Values estimated by a neural network for materials that may not exist (not calculations):

Crystal	Theory	Remark	n-type Schottky barrier height [eV]
ZrSi$_2$(001) (Cmcm)/CoF$_2$(100) (P4$_2$/mnm) stack, coincidence cell 3	ML-r²SCAN+rVV10 with HSE06 band edges	this method failed a lab check	2.36
Al(100) (Fm-3m)/TiPtGe(110) (F-43m) stack, coincidence cell 2	ML-r²SCAN+rVV10 with HSE06 band edges	this method failed a lab check	0.77
RhSi(100) (P2$_1$3)/Si$_2$N$_2$O(010) (Cmc2$_1$) stack	ML-r²SCAN+rVV10 with HSE06 band edges	this method failed a lab check	4.28
LaGa$_2$(0001) (P6/mmm)/GaSb(100) (F-43m) stack, coincidence cell 2	ML-r²SCAN+rVV10 with HSE06 band edges	this method failed a lab check	0.43
MgAu(100) (Pm-3m)/Li$_2$O(111) (Fm-3m) stack	ML-r²SCAN+rVV10 with HSE06 band edges	this method failed a lab check	3.99
LaPd$_3$(100) (Pm-3m)/LiBr(100) (Fm-3m) stack	ML-r²SCAN+rVV10 with HSE06 band edges	this method failed a lab check	2.82
VP(10-10) (P6$_3$/mmc)/ZnGa$_2$O$_4$(100) (Fd-3m) stack	ML-r²SCAN+rVV10 with HSE06 band edges	this method failed a lab check	0.53
Fd-3m YPt2(110) on Cm ScAl3N4(010) [wurtzite (11-20)], fit 2	ML-r²SCAN+rVV10 with HSE06 band edges	this method failed a lab check	2.46
SrNb$_4$O$_6$(001) (P4/mmm)/Mg$_2$Ge(110) (Fm-3m) stack	ML-r²SCAN+rVV10 with HSE06 band edges	this method failed a lab check	0.16
Rh(100) (Fm-3m)/Ag$_2$BaGeS$_4$(100) (I-42m) stack, coincidence cell 2	ML-r²SCAN+rVV10 with HSE06 band edges	this method failed a lab check	1.34
HoHg(110) (Pm-3m)/LiNbO$_3$(11-20) (R3c) stack	ML-r²SCAN+rVV10 with HSE06 band edges	this method failed a lab check; 4f levels left out	0.47
Co$_2$AlSi$_2$(01-11) (P-3m1)/Ga$_7$Te$_{10}$(01-12) (R32) stack	ML-r²SCAN+rVV10 with HSE06 band edges	this method failed a lab check	0.84
Pm-3m LaMg(111) on Fm-3m NdN(100)	ML-r²SCAN+rVV10 with HSE06 band edges	this method failed a lab check; 4f levels left out	-0.49
ZrGe$_2$(010) (Cmcm)/BiInO$_3$(110) (Pna2$_1$) stack	ML-r²SCAN+rVV10 with HSE06 band edges	this method failed a lab check	1.50
TaRu(101) (P4/mmm)/MoS$_2$(0001) (R3m) stack	ML-r²SCAN+rVV10 with HSE06 band edges	this method failed a lab check	0.60
P63/mmc NiSb(10-11) on P42/mnm ZnF2(100)	ML-r²SCAN+rVV10 with HSE06 band edges	this method failed a lab check	1.37
NiAl(110) (Pm-3m)/BaSnO$_3$(110) (Pm-3m) stack, coincidence cell 3	ML-r²SCAN+rVV10 with HSE06 band edges	this method failed a lab check	-0.54
Ti$_5$Se$_4$(100) (I4/m)/InSe(0001) (P-6m2) stack	ML-r²SCAN+rVV10 with HSE06 band edges	this method failed a lab check	-0.28
MoO$_2$(100) (P4$_2$/mnm)/BiOF(001) (P4/nmm) stack	ML-r²SCAN+rVV10 with HSE06 band edges	this method failed a lab check	1.31
PtSi(011) (Pnma)/SnO(001) (P4/nmm) stack	ML-r²SCAN+rVV10 with HSE06 band edges	this method failed a lab check	-0.21
LiGa(110) (Fd-3m)/GaP(111)A (F-43m) stack, coincidence cell 3	ML-r²SCAN+rVV10 with HSE06 band edges	this method failed a lab check	1.19
MnAl(001) (P4/mmm)/CdF$_2$(110) (Fm-3m) stack, coincidence cell 2	ML-r²SCAN+rVV10 with HSE06 band edges	this method failed a lab check	0.04
Al(100) (Fm-3m)/BaO(100) (Fm-3m) stack	ML-r²SCAN+rVV10 with HSE06 band edges	this method failed a lab check	0.41
PtSe$_2$(0001) (P-3m1)/BaSrTi$_2$O$_6$(110) (I4mm) [perovskite (100)] stack	ML-r²SCAN+rVV10 with HSE06 band edges	this method failed a lab check	1.32